Q: What does ML-r2SCAN give for Bi9Si6O26 (P1, No. 1)?
A: The CBM effective mass is 10 m_0.

Task: estimate the ML-r²SCAN+rVV10 result for K9Na3Br4O4 (Pm-3m, No. 221).
Answer: estimated band gap 1.5 eV

Q: What does ML-HSE06 give for Cr on Sn's site in La3CuSnSe7 (P63) (remark: further charges may be stable)?
A: The E(0/−1) - E_VBM is 0.5 eV.

Task: estimate the ML-r2SCAN result for AsH4ZrSnF7 (Pmna, No. 53).
Answer: CBM effective mass 6 m_0

Task: estimate the ML-r2SCAN result for Mg4Ga7Co4Cu4 (P4mm, No. 99).
Answer: ΔHf -0.1 eV atom⁻¹

Task: estimate the ML-r²SCAN with HSE06's shift result for amorphous P4Ge7As2Se87 (remark: a learned potential made the glass; this method failed a lab check).
Answer: estimated optical band gap (Tauc) 1.6 eV

Q: What does ML-r²SCAN+rVV10 give for a-Mg17.9Zn17.4Ti6Al4.6O54.1 (remark: a learned potential made the glass)?
A: The formation energy is -2.5 eV atom⁻¹.

Task: estimate the ML-r2SCAN result for Ca3YO3N (I-42m, No. 121).
Answer: bulk modulus K 119 GPa

Task: estimate the ML-r2SCAN result for Sr2V2O7 (Ima2).
Answer: bulk modulus K 104 GPa

Q: What does ML-r²SCAN+U give for Ca2AlFe3Cu3MoO11 (Cc)?
A: The hole effective mass is 9 m_0.

Q: What does ML-r²SCANh give for K5OBrCl2 (Immm) (remark: without LO-TO splitting)?
A: The highest optical phonon frequency at Γ is 329 cm⁻¹.

Task: estimate the ML-r2SCAN result for KSr2Nb3SiO12 (P-4, No. 81).
Answer: CBM effective mass 1.1 m_0

Task: estimate the ML-r2SCAN result for the (02-21) surface of Sc2CdGeTe6 (P3).
Answer: ionization potential 5.3 eV

Q: What does ML-HSE06 give for K2GaSn2 (Pnma)?
A: The estimated band gap is 0.8 eV.

Task: estimate the ML-r2SCAN result for the (100) surface of LiAg3Cu4Al8Te16 (I-4).
Answer: surface energy γ 0.5 J m⁻²

Q: What does ML-r2SCAN give for the (112) Zn2Be3Te5 surface (Cmc2_1, No. 36)?
A: The surface energy γ is 0.3 J m⁻².

Task: estimate the ML-HSE06 result for NiIn5O8 (P2/c).
Answer: estimated band gap 0.4 eV

Task: estimate the ML-r²SCAN+rVV10 with HSE06 band edges result for Nb vacancy in K4Na2NbAsSe8 (C2/m) (in the growth that favours it most) (remark: further charges may be stable).
Answer: midgap formation energy 1.3 eV

Task: estimate the ML-r2SCAN result for KTl2Ag2GeF10 (Pmm2).
Answer: ΔHf -2.2 eV atom⁻¹

Task: estimate the ML model of a dielectric-dependent hybrid with spin–orbit coupling result for the lanthanum scandate/LaSc0.75Y0.25O3 heterojunction (substrate: PrScO3(001)) (remark: this method failed a lab check).
Answer: conduction-band edge of LaSc0.75Y0.25O3 above that of LaScO3 0.1 eV

Task: estimate the ML-DD-RSH-CAM result for a cobalt atom occupying a germanium lattice site in Ag2GeS3 (Cmc2_1, No. 36) (remark: further charges may be stable).
Answer: E(+1/0) - E_VBM 0.0 eV

Task: estimate the ML-r²SCAN+rVV10 result for a-Si28.3B6.7La6.7O21.6N36.7 (remark: a learned potential made the glass).
Answer: density ρ 3.5 g cm⁻³

Task: estimate the ML-HSE06 with spin–orbit coupling result for the Zn0.25Cd0.75Se/In0.6875Al0.3125As0.75P0.25 heterojunction (substrate: Hg0.3125Mg0.6875Te(001)) (remark: this method failed a lab check).
Answer: valence-band edge of Zn0.25Cd0.75Se above that of In0.6875Al0.3125As0.75P0.25 -0.6 eV

Q: What does ML-r2SCAN give for YSc5In4 (P4/mmm, No. 123)?
A: The G is 34 GPa.

Q: What does ML-PBEsol give for AuPd5CuInS2 (C222, No. 21)?
A: The ΔHf is -0.3 eV atom⁻¹.

Q: What does ML-r²SCAN+rVV10 with HSE06 band edges give for lead iodide monolayer supported on magnesium(10-10) (remark: this method failed a lab check)?
A: The n-type Schottky barrier is -0.4 eV.

Task: estimate the ML-r2SCAN result for the (11-20) surface of Ra3(BO3)2 (R-3c).
Answer: ionization potential 3.3 eV

Task: estimate the ML-r²SCAN+rVV10 result for amorphous Sb37Hf37Zr26 oxide (remark: a learned potential made the glass).
Answer: density ρ 6.9 g cm⁻³

Q: What does ML-r2SCAN give for Ag4OF3 (C2/m, No. 12)?
A: The estimated band gap is 0.0 eV.

Q: What does ML-r2SCAN give for the (001) surface of Zr4InBi2 (I-42d)?
A: The ΔE_Cl* (r2SCAN) is -2.7 eV.

Task: estimate the ML-r²SCAN+rVV10 result for Ba3H10IrC12N5 (C2/c, No. 15).
Answer: hole effective mass 3 m_0

Task: estimate the ML-HSE06 result for a magnesium atom occupying a copper lattice site in CuGaTeSe (Cc, No. 9) (remark: further charges may be stable).
Answer: E(+1/0) - E_VBM 1.3 eV